compound; method; remark; work of separation [J/m²]
Im-3m Li(100) on I-4 BAsO4(100); ML-r2SCAN+rVV10; this method failed a lab check; 3.7
Ge(110) [Fd-3m]/CdF2(110) [Fm-3m] interface; ML-r2SCAN+rVV10; this method failed a lab check; 1.2
P6222 TaGe2(10-11) on Fm-3m Co2FeAl(110); ML-r2SCAN+rVV10; this method failed a lab check; 3.4
PbTiO3(210) [P4mm]/ScSb(100) [Fm-3m] interface; ML-r2SCAN+rVV10; this method failed a lab check; 1.4
Y2O3(110) [Ia-3]/Cu2O(110) [Pn-3m] interface; ML-r2SCAN+rVV10; this method failed a lab check; 1.9
Pb2O3(100) [P2_1/c]/CuGaS2(110) [I-42d] interface; ML-r2SCAN+rVV10; this method failed a lab check; 0.8
P212121 BaSiO3(001) on P3221 GeO2(10-10); ML-r2SCAN+rVV10; this method failed a lab check; 1.7
Pm-3m LaMg(110) on Pnnm OsSb2(110), fit 3; ML-r2SCAN+rVV10; this method failed a lab check; 2.2
Tb(0001) [P6_3/mmc]/Dy2O3(110) [Ia-3] interface; ML-r2SCAN+rVV10; this method failed a lab check; 1.8
BN(100) [F-43m]/Ag2SiS3(001) [P2_1/c] interface; ML-r2SCAN+rVV10; this method failed a lab check; 0.8
R-3m LaCuO2(01-12) on Fm-3m VN(100), fit 2; ML-r2SCAN+rVV10; this method failed a lab check; 1.1
SrH2(100) [Pnma]/Cu2CdSnTe4(001) [I-42m] interface; ML-r2SCAN+rVV10; this method failed a lab check; 0.7